Machine-learning estimates, not calculations

Pb(100)/CaBr2(010) stack by ML-r2SCAN+rVV10 (remark: this method failed a lab check: work of separation) → work of separation W_sep 0.21 J m⁻²
Ta4AlC3(0001)/BaCu2S2(100) stack by ML-r2SCAN+rVV10 (remark: this method failed a lab check: work of separation) → work of separation W_sep 3.16 J m⁻²